Machine-learning estimates, not calculations

crystal; space group; system; functional; remark; result
HfZrO4; Pc; Fe on Zr's site next to interstitial Fe, an ordered alloy; surrogate hybrid DFT (HSE06); shallow levels aren't counted; transition level above valence band (+1/0) 2.56 eV
monoclinic ZrO2; P21/c; B on Zr's site next to Li on Zr's site; estimated hybrid DFT (HSE06); -; binding energy (positive if they attract) (Fermi level at the host's own trapped hole's level) 1.12 eV
cubic AsB; F4̄3m; interstitial iodine (Iᵢ) diffusion, zinc-blende, +1 charge state; estimated DFT (r2SCAN); -; migration barrier 1.85 eV
cubic Y2O3; Ia-3; N on O's site next to Ta on Y's site; ML-hybrid DFT (HSE06); -; binding energy (positive if they attract) (N_O(-1) + Ta_Y(0) → N_O–Ta_Y(-1)) 0.62 eV
HfO2; Pca21; C on Hf's site next to Ta on Hf's site; estimated hybrid DFT (HSE06); -; binding energy (positive if they attract) (between neutral defects) 1 eV
β-Ga2O3; C2/m; vacancy of O next to interstitial Li; surrogate hybrid DFT (HSE06); -; binding energy (positive if they attract) (v_O(0) + Li_i(+1) → v_O–Li_i(+1)) 0.17 eV
Si-I; -; silver on a lattice site next to silver on a lattice site; ML-predicted hybrid DFT (HSE06); -; binding energy (positive if they attract) (Ag_Si(-1) + Ag_Si(-1) → Ag_Si–Ag_Si(-2)) 1.55 eV
2H-S₂W; -; zinc-on-tungsten substitution next to a manganese-on-tungsten substitution; surrogate hybrid DFT (HSE06); -; binding energy (positive if they attract) (Fermi level at mid-gap) 0.76 eV
α-Al₂O₃; R3̄c; yttrium-on-aluminum substitution next to a hafnium-on-aluminum substitution; estimated hybrid DFT (HSE06); shallow levels aren't counted; transition level above valence band (-1/-2) 7.95 eV
wurtzite OZn; -; nitrogen-on-oxygen substitution next to a potassium-on-zinc substitution; ML-estimated hybrid DFT (HSE06); -; binding energy (positive if they attract) (between neutral defects) 1.44 eV
cubic CoSi₂ (cobalt silicide); Fm3̄m; migration of the Re_Si–V_Si pair, fluorite-type; estimated DFT (r2SCAN); -; migration barrier 2.22 eV
cubic GaAs (gallium arsenide); F4̄3m; migration of the Sr_Ga–V_Ga pair, zinc-blende, -4 charge state; ML-predicted DFT (r2SCAN); -; migration barrier 2.38 eV
wurtzite GaN; -; gallium vacancy next to a lutetium-on-gallium substitution; ML-estimated hybrid DFT (HSE06); -; binding energy (positive if they attract) (Lu_Ga(0) + v_Ga(+1) → Lu_Ga–v_Ga(+1)) 0.38 eV
4H-CSi; P6₃mc; sodium-on-silicon substitution next to a chlorine-on-carbon substitution; ML-predicted hybrid DFT (HSE06); -; binding energy (positive if they attract) (Cl_C(+3) + Na_Si(-1) → Cl_C–Na_Si(+2)) 3.18 eV
sinoite (N₂OSi₂); -; interstitial lithium next to interstitial fluorine; ML-estimated hybrid DFT (HSE06); -; binding energy (positive if they attract) (between neutral defects) 6.07 eV
cubic CaF₂ (calcium fluoride); Fm3̄m; migration of the Ba_Ca–V_Ca pair, fluorite-type, -2 charge state; estimated DFT (r2SCAN); -; migration barrier 2.65 eV